monoclinic In7GaAg8Te4Se12 in P21/c, absolute temperature 300 K by ML-r²SCAN+rVV10 → upper cut-off frequency enclosing 90% of the integrated spectral thermal conductivity κ(ω) 78 cm^-1
orthorhombic La3TaO7 (110) covered by wurtz-stannite Cu2CdSiS4 (010) by ML-r²SCAN+rVV10 → minimum interfacial distance 1.92 Å
cubic Hf18Al4Ga2Au3 intermetallic in Im-3m by ML-r²SCAN → volume-normalised absorption cross-section of a small spherical particle in water over 400–700 nm 14.4 μm²/μm³
rhombohedral potassium hafnium zirconium nitride KHf2Zr2N5 in R-3m by ML-GGA-PBEsol → modulus of elasticity 284 GPa
Na3ScBi2S6 in C2/m by ML-r²SCAN → atomization energy per atom with SOC 3.54 eV/atom
tetragonal Mg16Co3Sn8RuPt4 in P4/nmm by ML-r²SCAN → volumetric mass density 6.53 g/cm3
triclinic strontium yttrium aluminum sulfide Sr2YAlS5 in P1 by ML-r²SCAN → sub-gap reflectivity R 0.139
rhombohedral Y6NiIr2Pt intermetallic in R3 by ML-r²SCAN → ε2 at 1.5 eV excluding the intraband (Drude) term 21.8